Estimated by a model fitted to DFT

baddeleyite-type hafnium(IV) oxide, complex formed by arsenic replacing oxygen and tantalum replacing hafnium; ML-HSE06 (remark: shallow levels aren't counted); trap level E_t − E_v (1-/2-) 5.24 eV
alpha-gallium mononitride, complex formed by bromine replacing nitrogen and the nitrogen self-interstitial; ML-HSE06 (remark: shallow levels aren't counted); trap level E_t − E_v (2+/1+) 0.52 eV
wurtzite AlN in P63mc, Ca on Al's site next to interstitial K; surrogate HSE06 (remark: shallow levels aren't counted); trap level E_t − E_v (1+/0) 0.68 eV
CaF2 in Fm-3m, Y on Ca's site next to interstitial Co; estimated HSE06 (remark: shallow levels aren't counted); trap level E_t − E_v (1+/0) 7.59 eV
argutite (germanium(IV) oxide), complex formed by niobium replacing germanium and a missing germanium atom; ML-HSE06 (remark: shallow levels aren't counted); trap level E_t − E_v (1+/0) 1.05 eV
carbon (C) in Fd-3m, complex formed by a silicon substitutional and the carbon self-interstitial; surrogate HSE06 (remark: shallow levels aren't counted); trap level E_t − E_v (1-/2-) 4.59 eV
InGaZnO4 in P2/m, La on Ga's site next to Zn on Ga's site, an ordered alloy; estimated HSE06 (remark: shallow levels aren't counted); trap level E_t − E_v (1+/0) 0.4 eV
MgO in Fm-3m, N on O's site next to Re on Mg's site; estimated HSE06 (remark: shallow levels aren't counted); trap level E_t − E_v (2+/1+) 2.64 eV